Values estimated by a neural network for real and hypothetical materials.

crystal & symmetry & method & remark & predicted band gap [eV] \\
\hline
RhSnCl5 & P2_12_12_1 & ML-HSE06 & - & 3.06 \\
Cs2AuH2 & P2_1/m & ML-HSE06 & - & 0.25 \\
Sr3ZnIrO6 & C2/c & ML-GW (G₀W₀@r2SCAN) & - & 1.37 \\
RhTaO4 & P2_12_12 & ML-HSE06 & - & 2.84 \\
NaCaAlTeO6 & P21 & ML-HSE06 & - & 4.29 \\
Cd2Si & P4/nmm & ML-HSE06 & - & 0.00 \\
Mg2CdWO6 & R3 & an ML model of an optimally tuned hybrid with spin-orbit coupling & - & 5.05 \\
Pr5Te3O13 & P6_3/m & ML-HSE06 & 4f levels left out & 0.00 \\
Hf2Cu5P2O12 & Ibca & ML-HSE06 & - & 1.07 \\
AlHfBO5 & C2/c & ML-HSE06 & - & 6.25 \\
Pa4Te3Mo2Se9 & R-3 & ML-HSE06 & - & 0.83 \\
ThAl9Os18C6 & P1 & ML-HSE06 & - & 0.00 \\